Calculated results with some random noise added

{"compound": "m-HfO2", "system": "N-C pair (N_{O}–C_{O})", "method": "approximate HSE06 hybrid DFT", "remark": "a level of C_O–N_O may be missing", "binding energy for (C_{O}-N_{O})^+3 formed from C_{O}^+4 + N_{O}^-1 (energy cost of separating the pair) [eV]": 2.7}
{"compound": "4H-SiC", "system": "O_{i} migration, q=0", "method": "approximate r2SCAN meta-GGA", "migration barrier in the (0 0 1) plane [eV]": 3.08}